Estimates, from a fitted model

Each compound, then its ML-estimated band gap [eV]
Sn2Sb2Te2Se3: 0.60
GeTeS4: 1.97
BaGd2Zr3Ti6O22: 3.49
Tl2.25K0.7SbO4: 2.73
C3.8B0.2H19Cs19Hg7N4Se19: 2.08
Ba3In2(AsO4)4: 3.55
SrZnCd2Se4: 2.16
CaAl2Te4: 2.08
Nb2PSeS9: 1.76
Li3BiTe4: 0.40
FeTeAs2: 0.38
Y3AlS6: 3.09
Bi1.65Br9Cs3Sb0.35: 2.51
NdInOS2: 2.25
Al5SiSb3Te (space group P1): 1.48
Y3B(SO)3: 2.69
V0.48Mo0.52O2: 0.67
Nd4S3O4 (space group Amm2): 2.60
Zn1.5Sr1.5Fe2O5Br2 (space group I4/mmm): 2.13
Si7MoSe16: 1.69
Na0.8K0.2F: 10.67
LuFeS3: 0.79
NiO0.89S0.11: 2.84
LiNbSe2O7: 3.80
ErSbPt: 0.12
Tm4Ru(SeO)4: 0.60
Ag0.25Tl0.75LuSe2: 1.39
Al4Fe2O9: 2.67
Ba2As0.98Sb1.02S5 (space group P21): 1.97
Tl2CoC2S6: 2.15
Ba(GaO2)2: 4.99
IrH8I6N2: 1.32